| compound | functional | remark | formation energy [eV/atom] |
|---|---|---|---|
| amorphous Ta75Y25 oxynitride with 30% N | ML-DFT-r2SCAN | a learned potential made the glass | -2.4 |
| lanthanum tellurium titanium oxide glass (Te/(La+Te+Ti) = 0.22, Ti/(La+Te+Ti) = 0.06) | ML-DFT-r2SCAN | a learned potential made the glass | -3.0 |
| GeTiYON glass (30.4 at.% Ge, 3.1 at.% Ti, 1 at.% Y, 58.9 at.% O and 6.5 at.% N) | ML-DFT-r2SCAN | a learned potential made the glass | -2.1 |
| SiYSrON glass (22.1 at.% Si, 9.2 at.% Y, 8.8 at.% Sr, 46.1 at.% O and 13.8 at.% N) | ML-DFT-r2SCAN | a learned potential made the glass | -2.8 |